Formula; Method; Remark; Ideal work of separation (W_sep) [J/m²]
GdInO3(10-10)/SnO2(110); ML-r²SCAN+rVV10; this method failed a lab check; 1.62
Hf2S(0001)/NaBr(100); ML-r²SCAN+rVV10; this method failed a lab check; 0.60
P63/mmc Nb4AlC3(0001) on I4/mmm K2HgO2(001); ML-r²SCAN+rVV10; this method failed a lab check; 0.91
Pm-3m LaAlO3(110) on Pnma Ca2SiO4(100); ML-r²SCAN+rVV10; this method failed a lab check; 1.23
ZnCN2(110)/hexagonal MoTe2(0001); ML-r²SCAN+rVV10; this method failed a lab check; 0.28
YF3(010)/Nb2AlC(0001), fit 2; ML-r²SCAN+rVV10; this method failed a lab check; 1.25
ZnO(0001)A/CuSbS2(001); ML-r²SCAN+rVV10; this method failed a lab check; 1.24
YSF(0001)/Au(110); ML-r²SCAN+rVV10; this method failed a lab check; 0.72
trigonal SiO2(10-10)/tetragonal PbTiO3(100); ML-r²SCAN+rVV10; this method failed a lab check; 2.82
TiO2(110) (P4_2/mnm)/NbRh3(100), fit 2; ML-r²SCAN+rVV10; this method failed a lab check; 2.25
SrMg2N2(10-11)/LiNbO3(11-20); ML-r²SCAN+rVV10; this method failed a lab check; 1.33
Bi2Al4O9(001)/Bi2O2Se(103); ML-r²SCAN+rVV10; this method failed a lab check; 0.53
NaInSe2(01-12)/HoMg(110); ML-r²SCAN+rVV10; this method failed a lab check; 2.29
GaS(0001)/La2SiO5(100); ML-r²SCAN+rVV10; this method failed a lab check; 0.33
Ag3Sn(100)/Pt(111), fit 2; ML-r²SCAN+rVV10; this method failed a lab check; 3.16
Ti8C5(01-15)/AgI(100); ML-r²SCAN+rVV10; this method failed a lab check; 1.63
Fddd TiSi2(001) on P2/c ScTaO4(010); ML-r²SCAN+rVV10; this method failed a lab check; 1.29
TiW(110) [bcc (110)]/hexagonal MoTe2(0001); ML-r²SCAN+rVV10; this method failed a lab check; 1.51
ZnO(11-20)/Nb5B6(010); ML-r²SCAN+rVV10; this method failed a lab check; 3.33
Fm-3m NaCl(100) on I4/mmm CaO2(001); ML-r²SCAN+rVV10; this method failed a lab check; 0.30
NbAs(001)/SrTe(100); ML-r²SCAN+rVV10; this method failed a lab check; 1.35
PtSe2(0001)/WSe2(0001); ML-r²SCAN+rVV10; this method failed a lab check; 0.33
I4/mcm SrS2(001) on P41212 TeO2(100); ML-r²SCAN+rVV10; this method failed a lab check; 0.57
Sr2Ta2O7(010)/SrNiF6(11-20); ML-r²SCAN+rVV10; this method failed a lab check; 0.56